Ba$_2$CaIn$_2$As$_4$ (barium calcium indium arsenide) (C2/m), at T = 300 K by ML-r2SCAN+rVV10 => lattice thermal diffusivity 1.16 mm²/s
Al$_2$Cr$_3$Na$_2$RbSe$_9$ (Pm), at T = 300 K by ML-r²SCAN => lattice thermal diffusivity 1.29 mm²/s
As$_2$BaO$_8$Zn$_2$ (I4$_1$/acd), at T = 300 K by ML-r²SCAN => lattice thermal diffusivity 0.75 mm²/s
HgCd$_3$Se$_4$ (mercury cadmium selenide) (Pmn2$_1$), at T = 300 K by ML-r2SCAN+rVV10 => lattice thermal diffusivity 0.64 mm²/s
KRbMnS$_3$ (potassium rubidium manganese sulfide) (C2/m), at T = 300 K by ML-r2SCAN+rVV10 => lattice thermal diffusivity 0.59 mm²/s
RbCaH3 (Pm-3m), at 300 K by ML-r²SCAN => lattice thermal diffusivity 3.61 mm²/s
Be$_5$S$_4$Te (I$\bar{4}$m2), at T = 300 K by ML-r²SCAN => lattice thermal diffusivity 22.1 mm²/s
BrCl$_7$CsRb$_7$ (C2/m), at T = 300 K by ML-r2SCAN+rVV10 => lattice thermal diffusivity 0.86 mm²/s
Fe$_2$Sc$_4$O$_9$ (iron scandium oxide) (P$\bar{3}$c1), at T = 300 K by ML-r2SCAN+U => lattice thermal diffusivity 3.09 mm²/s
SnF$_4$ (tin fluoride) (P4$_2$/m), at T = 300 K by ML-r²SCAN => lattice thermal diffusivity 1.30 mm²/s
LiCoSnO$_4$ (lithium cobalt tin oxide) (C2/c), at T = 300 K by ML-r²SCAN => lattice thermal diffusivity 6.0 mm²/s
HfZrCo$_2$Sb$_2$ (hafnium zirconium cobalt antimonide) (P$\bar{4}$m2), at T = 300 K by ML-r²SCAN => lattice thermal diffusivity 8.1 mm²/s